{"formula": "Fe2ZrPd2Cu2As4", "sg": "P6_3/mmc", "xc": "ML-r²SCAN", "resistivity–mean free path product along the best axis [×10⁻¹⁶ Ω m²]": 28.5}
{"formula": "MgBInO4", "sg": "Imma", "xc": "ML-r²SCAN", "αel [Å³ per formula unit]": 7.5}
{"formula": "GeP2", "sg": "Pnma", "case": "at 300 K", "xc": "ML-r²SCAN", "phononic part of the thermal conductivity [W/mK]": 25.4}
{"formula": "Pt on SiGe(110)", "xc": "ML-r2SCAN with HSE06 band edges", "remark": "this method failed a lab check", "Schottky barrier to the valence band [eV]": 0.21}
{"formula": "Sr5Ti2N6", "sg": "P-1", "xc": "ML-r²SCAN", "inverse volume compressibility [GPa]": 80}
{"formula": "dilanthanum trisulfide (La2S3)", "sg": "Ia-3", "case": "300 K", "xc": "ML-r²SCAN", "lattice thermal conductivity of a polycrystal with 100 nm grains [W/mK]": 1.84}
{"formula": "V2Sb2S7", "sg": "Imm2", "xc": "ML-r2SCAN+rVV10", "elastic modulus c44 [GPa]": 12.4}
{"formula": "silver aluminium oxide (AgAlO2)", "sg": "R3m", "xc": "ML-r2SCAN shifted to the HSE06 gap", "refractive index n (λ = 589 nm)": 2.27}